Predictions of a model fitted to DFT (not simulated directly)

Task: estimate the ML-r²SCAN result for Mo2B on GaSb(001).
Answer: interfacial energy γ 1.54 J m-2

Task: estimate the ML-r²SCAN result for Zr5Si3 on an AlP(110) substrate.
Answer: interfacial energy γ 0.65 J m-2

Q: What does ML-r²SCAN give for WGe2 on an AlN(10-10) substrate?
A: The interfacial energy γ is 2.42 J m-2.

Q: What does ML-r²SCAN give for Mg2Er on an InGaAs2(110) substrate?
A: The interfacial energy γ is -1.30 J m-2.

Q: What does ML-r²SCAN give for TiOs on a 4H-SiC(000-1) substrate?
A: The interfacial energy γ is 2.58 J m-2.

Task: estimate the ML-r²SCAN result for LaPd5 on a 4H-SiC(000-1) substrate.
Answer: interfacial energy γ 0.57 J m-2

Q: What does ML-r²SCAN give for WN on a CdZnTe2(110) substrate?
A: The interfacial energy γ is -0.53 J m-2.

Q: What does ML-r²SCAN give for NiB on β-Ga2O3(010)?
A: The interfacial energy γ is 1.35 J m-2.

Task: estimate the ML-r²SCAN result for ZrB2 on a 4H-SiC(0001) substrate.
Answer: interfacial energy γ 1.52 J m-2

Task: estimate the ML-r²SCAN result for Zr3Cu4Si2 on an InGaP2(110) substrate.
Answer: interfacial energy γ 0.14 J m-2

Q: What does ML-r²SCAN give for TaAl3 on H-terminated diamond(111)?
A: The interfacial energy γ is 0.79 J m-2.

Task: estimate the ML-r²SCAN result for Lu3Si5 on O-terminated diamond(110).
Answer: interfacial energy γ -3.51 J m-2